Estimated by a model fitted to DFT

cubic ScAl₃(110)/orthorhombic NdScO₃(100) junction / ML-r2SCAN+rVV10 (remark: this method failed a lab check: work of separation) / interfacial work of separation 2.04 J/m^2
hexagonal CuI(101̄0)/hexagonal WS₂(0001) junction / ML-r2SCAN+rVV10 / interfacial work of separation 0.21 J/m^2
cubic LuPd(110)/cubic Ni(111) junction / ML-r2SCAN+rVV10 / interfacial work of separation 3.67 J/m^2
tetragonal Ir₃Si(110)/cubic ZnS(110) junction / ML-r2SCAN+rVV10 (remark: this method failed a lab check: work of separation) / interfacial work of separation 1.95 J/m^2
tetragonal Cr₅B₃(101)/orthorhombic ScGe(001) junction / ML-r2SCAN+rVV10 / interfacial work of separation 3.67 J/m^2
I4/mmm HfH2(112) on Fm-3m PbS(100) / ML-r2SCAN+rVV10 (remark: this method failed a lab check: work of separation) / interfacial work of separation 1.64 J/m^2
P4/nmm InBi(001) on P42/mnm MoO2(001) / ML-r2SCAN+rVV10 / interfacial work of separation 1.07 J/m^2
Fm-3m HfN(100) on P63/mmc Dy(10-11) / ML-r2SCAN+rVV10 / interfacial work of separation 2.36 J/m^2
hexagonal TiSe(101̄0)/cubic Li(110) junction / ML-r2SCAN+rVV10 / interfacial work of separation 1.23 J/m^2
rhombohedral RbTbS₂(101̄4)/tetragonal CaCrO₄(101) junction / ML-r2SCAN+rVV10 / interfacial work of separation 0.62 J/m^2
monoclinic Ni₃Sn₄(001)/orthorhombic Ba₂PdF₆(100) junction / ML-r2SCAN+rVV10 (remark: this method failed a lab check: work of separation) / interfacial work of separation 0.76 J/m^2
hexagonal NbSi₂(0001)/rhombohedral PtCoO₂(0001) junction / ML-r2SCAN+rVV10 / interfacial work of separation 6.56 J/m^2
P6/mmm ThNi2(10-10) on P21/c SrNb2O6(011) / ML-r2SCAN+rVV10 (remark: this method failed a lab check: work of separation) / interfacial work of separation 1.55 J/m^2
cubic HoTl(100)/cubic TbHg(100) junction / ML-r2SCAN+rVV10 / interfacial work of separation 3.31 J/m^2
Pm-3m ScPt(110) on I-43d Y2C3(110) / ML-r2SCAN+rVV10 / interfacial work of separation 1.97 J/m^2
Cu(111) on CaF2(111) (fluorite structure) / ML-r2SCAN+rVV10 (remark: this method failed a lab check: a work of adhesion's change between two substrates) / interfacial work of separation 0.45 J/m^2